Neural-network predictions for possibly hypothetical materials (not simulated directly):

RbAlAs2O7 [P2, #3], neutral O vacancy (VO) by ML-r²SCAN => change in net magnetic moment per vacancy 0.00 μ_B
K2MnSiO4 [Pmn21, #31], neutral O vacancy (VO) by ML-r2SCAN+U => change in net magnetic moment per vacancy 0.00 μ_B
Ca3Ni2Sn3 [Cmcm, #63], neutral Sn vacancy (VSn) by ML-r2SCAN+rVV10 => change in net magnetic moment per vacancy 0.00 μ_B
HfTi3N2 [Amm2, #38], neutral N vacancy (VN) by ML-GGA-PBEsol => change in net magnetic moment per vacancy 0.00 μ_B
Si2Se [Pmmn, #59], neutral Se vacancy (VSe) by ML-r²SCAN => change in net magnetic moment per vacancy 0.00 μ_B
CdIn2Se4 [I-4, #82], neutral Se vacancy (VSe) by ML-r2SCAN+rVV10 => change in net magnetic moment per vacancy 0.00 μ_B
RbSbTeO6 [P-31c, #163], neutral O vacancy (VO) by ML-HSE => change in net magnetic moment per vacancy 0.00 μ_B
MgCu4Ag [Cmmm], neutral Cu vacancy by ML-r²SCAN => change in net magnetic moment per vacancy 0.00 μ_B
Mg2HfGeO6 [Fm-3m, #225], neutral O vacancy (VO) by ML-r²SCAN => change in net magnetic moment per vacancy 0.00 μ_B
Li3Fe3TeO8 [R-3, #148], neutral O vacancy (VO) by ML-r²SCAN => change in net magnetic moment per vacancy 0.00 μ_B
Zr2ZnN [Cmcm, #63], neutral Zn vacancy (VZn) by ML-r²SCAN => change in net magnetic moment per vacancy 0.00 μ_B
W3SnN2 [P63/mmc, #194], neutral N vacancy (VN) by ML-r²SCAN => change in net magnetic moment per vacancy 0.00 μ_B
Tm2CdGe2 [P4/mbm, #127], neutral Ge vacancy (VGe) by ML-r²SCAN (remark: 4f moments left out) => change in net magnetic moment per vacancy 0.00 μ_B
La4Pt6O19 [I23, #197], neutral O vacancy (VO) by ML-r²SCAN => change in net magnetic moment per vacancy -0.03 μ_B
Mg2Be3Al5Ge5N15 [Cc, #9], neutral N vacancy (VN) by ML-r²SCAN => change in net magnetic moment per vacancy 1.02 μ_B
Hf12O23 [Cm, #8], neutral O vacancy (VO) by ML-r²SCAN => change in net magnetic moment per vacancy -0.01 μ_B